{"compound": "Ag2MgSiSe4(211)", "space_group": "I-42m, tetragonal", "method": "ML-r2SCAN", "IP [eV]": 5.58}
{"compound": "MgPO3", "space_group": "C2/m", "system": "(20-1) surface", "method": "ML-r2SCAN", "IP [eV]": 6.90}
{"compound": "Mg3In2GaAs3Se3(001)", "space_group": "Pm, monoclinic", "method": "ML-r2SCAN+rVV10", "IP [eV]": 5.48}
{"compound": "TlZnGaO4(0001)", "space_group": "R3m, rhombohedral", "method": "ML-r2SCAN", "IP [eV]": 6.63}
{"compound": "CsNi2SiO3(AsO4)", "space_group": "R-3, rhombohedral", "system": "(0001) surface", "method": "ML-r2SCAN+U+rVV10", "IP [eV]": 3.73}
{"compound": "BaMgSbCl", "space_group": "P4/nmm", "system": "(102) surface", "method": "ML-r2SCAN", "IP [eV]": 3.90}
{"compound": "antimony sulfobromide (SbSBr)", "space_group": "Pnma, orthorhombic", "system": "(011) surface", "method": "ML-r2SCAN+D4", "IP [eV]": 6.38}
{"compound": "potassium ferrite (KFeO2)", "space_group": "Fdd2, orthorhombic", "system": "(120) surface", "method": "ML-r2SCAN", "IP [eV]": 3.42}
{"compound": "Mg3B6C8(001)", "space_group": "P21/c, monoclinic", "method": "ML-r2SCAN", "IP [eV]": 3.29}
{"compound": "Pt3TiO8(11-23)", "space_group": "R-3m, rhombohedral", "method": "ML-r2SCAN", "IP [eV]": 6.30}
{"compound": "TaPaO5", "space_group": "Pnma", "system": "(201) surface", "method": "ML-r2SCAN", "IP [eV]": 6.84}
{"compound": "CuTi2O5(110)", "space_group": "Cmcm, orthorhombic", "method": "ML-r2SCAN", "IP [eV]": 6.29}
{"compound": "LaPuCd2Sb2O2", "space_group": "P4mm", "system": "(103) surface", "method": "ML-r2SCAN", "IP [eV]": 3.62}
{"compound": "Lu(SH)S(010)", "space_group": "Cmc21, orthorhombic", "method": "ML-r2SCAN+rVV10", "IP [eV]": 5.82}
{"compound": "Sr4GdBiO8", "space_group": "P2/m", "system": "(001) surface", "method": "ML-r2SCAN", "IP [eV]": 4.13}
{"compound": "CuZn2AsS4(001)", "space_group": "I-42m, tetragonal", "method": "ML-r2SCAN", "IP [eV]": 5.06}